Machine-learning estimates, not calculations

When Mo_i diffusion in hexagonal ZnO [P6_3mc] (wurtzite, 1+ charge state) is calculated with estimated r²SCAN, the migration barrier is 0.91 eV.
We ran ML-predicted r²SCAN on Zr migration by the interstitial mechanism in WS2 [P63/mmc] (bulk 2H, charge 0) and found that its migration barrier is 1.4 eV.
When Pd migration by the interstitial mechanism in InP [F-43m] (zinc-blende, charge +2) is calculated with ML-predicted r²SCAN, the migration barrier is 0.84 eV.
We ran ML-predicted HSE06 on V_Si-mediated Mo_Si diffusion in cubic SiC [F-43m] (3C, 2- charge state) and found that its migration barrier is 4.08 eV.
When Nb migration by the interstitial mechanism in BAs [F-43m] (zinc-blende, charge +2) is calculated with surrogate HSE06, the migration barrier is 3.11 eV.
We ran surrogate r²SCAN on V_N-mediated Ge_N diffusion in cubic ZrN [Fm-3m] (rock-salt) and found that its migration barrier is 3.93 eV.
When Sn_i diffusion in cubic AlAs [F-43m] (zinc-blende, 1+ charge state) is calculated with surrogate HSE06, the migration barrier is 1.26 eV.
We ran ML-r²SCAN on interstitial vanadium diffusion in tetragonal HfSiO4 [I4_1/amd] (zircon-type, neutral charge state) and found that its migration barrier is 0.85 eV.
We ran ML-r²SCAN on He_i diffusion in cubic ZnTe [F-43m] (zinc-blende, neutral charge state) and found that its migration barrier is 0.68 eV.
When V_Zn-mediated Sn_Zn diffusion in cubic ZnSe [F-43m] (zinc-blende, 2- charge state) is calculated with ML-estimated HSE06, the migration barrier is 1.74 eV.
When Ru_i diffusion in orthorhombic HfO2 [Pca2_1] (polar orthorhombic, 2+ charge state) is calculated with estimated r²SCAN, the migration barrier is 3.2 eV.
When Ge_i diffusion in cubic In2O3 [Ia-3] (bixbyite, 4+ charge state) is calculated with surrogate r²SCAN, the migration barrier is 1.48 eV.